Formula & Space group & Case & Method & Remark & Result \\
\hline
tetragonal HfNb3SbS & P4mm & - & ML-r2SCAN & - & shear modulus 47.8 GPa \\
orthorhombic YLaIr & Imma & - & ML-r2SCAN & - & B_0 65 GPa \\
a-Si0.6Ti0.4O2/MoS2 monolayer stack & - & - & ML-r2SCAN with hybrid band edges & a learned potential made the glass; this method failed a lab check & conduction band offset (barrier for electrons) 1.36 eV \\
In3S4 & Fd-3m & - & ML-r2SCAN & - & B_0 63 GPa \\
tetragonal ordered Cd0.8Zn0.2Te & I-4 & - & ML-HSEsol & - & predicted electronic band gap 1.64 eV \\
CrB2/O-terminated diamond (001) Schottky junction & - & - & ML-r2SCAN & - & interfacial energy -1.69 J/m^2 \\
Ca2Ga2Se5 & Pbca & (100) surface & ML-r2SCAN & - & VBM depth below vacuum 5.37 eV \\
amorphous Bi20.1Si10.6La7.2O62.1 & - & - & ML-r2SCAN+rVV10 & a learned potential made the glass & density 6.72 g cm⁻³ \\